Estimated by a model fitted to DFT

Si2N2O, Mo in interstitial configuration carrying total charge +1, orthorhombic by ML-predicted HSE06 → kinetic barrier to long-range diffusion 0.76 eV
YF3, interstitial Fe atom in charge state +2, orthorhombic by ML-r2SCAN → energy barrier for diffusion (excluding formation) 1.53 eV
AlN (P63mc), vacancy-assisted I on N sites (with V_N), q = +1, wurtzite by ML-predicted r2SCAN → migration energy 5.01 eV
Nb, Ag substituting Nb and migrating via a Nb vacancy, bcc by surrogate r2SCAN → hopping barrier for long-range diffusion 1.07 eV
AlAs, diffusing Au interstitials in charge state -1, zinc-blende by ML-estimated r2SCAN → migration barrier 0.72 eV
bixbyite In2O3, Na_In-V_In pair in charge state -5 by ML-predicted r2SCAN → activation energy for migration 1.94 eV
germanium, P substituting Ge and migrating via a Ge vacancy carrying total charge 0 by ML-r2SCAN → migration enthalpy 1.18 eV
Cu2O, Sn interstitial in charge state +2, cuprite by surrogate r2SCAN → migration barrier 0.76 eV
hexagonal La2O3, Re on interstitial sites, q = 0 by ML-estimated HSE06 → migration barrier 1.51 eV
YOF (R-3m), platinum migration by the interstitial mechanism, rhombohedral, charge 0 by ML-estimated r2SCAN → hopping barrier for long-range diffusion 1.36 eV
Al2O3, Co atom at an interstitial site with charge 0, corundum by ML-predicted r2SCAN → activation energy for migration 1.76 eV
SiC, O_Si + V_Si complex, q = +2, 4H by surrogate r2SCAN → migration energy 7.19 eV
Y3Al5O12 (Ia-3d), +2 state of interstitially diffusing W, garnet by ML-estimated r2SCAN → diffusion barrier 1.33 eV
SiGe (F-43m), vanadium migration by the interstitial mechanism, ordered zinc-blende, charge +2 by estimated r2SCAN meta-GGA → migration barrier 1.47 eV
Ga2O3, B(i) with charge -1, β-phase by ML-predicted HSE06 → migration barrier 1.66 eV
BeO (P63mc), strontium migration by the vacancy mechanism, wurtzite, on Be's site, paired with a vacancy of Be, charge -2 by ML-estimated r2SCAN → activation energy for migration 2.56 eV
ZrO2, interstitially diffusing As carrying total charge -1, tetragonal by surrogate HSE06 → migration enthalpy 0.88 eV
zinc-blende CdTe, Mn substituting Cd and migrating via a Cd vacancy in charge state -3 by estimated HSE06 → migration energy 1.41 eV
C (Fd-3m), migration of interstitial O, diamond-cubic, charge +2 by surrogate r2SCAN → migration barrier 3.08 eV
SiO2 (P3221), migration of interstitial B, α-quartz, charge +1 by ML-r2SCAN → migration enthalpy 1.69 eV
ZnTe (F-43m), -2 state of Zr(Zn) diffusing via V(Zn), zinc-blende by ML-estimated r2SCAN → migration energy 1.52 eV
InGaZnO4, Ta on interstitial sites, q = +2, ordered crystalline by estimated r2SCAN → rate-limiting migration barrier 1.1 eV
SnO (P4/nmm), S substituting O and migrating via a O vacancy in charge state 0, tetragonal by ML-HSE06 → kinetic barrier to long-range diffusion 2.12 eV
Y2O3 (Ia-3), N_i with charge +1, bixbyite by estimated HSE06 → migration barrier 1.82 eV